Sr₂GaSiP (010) surface (P2₁/m, #11) / ML-r2SCAN / E_vac − E_VBM: 3.22 eV
Mg₄MnTe₄O (110) surface (I-4, #82) / ML-r2SCAN+rVV10 / E_vac − E_VBM: 5.59 eV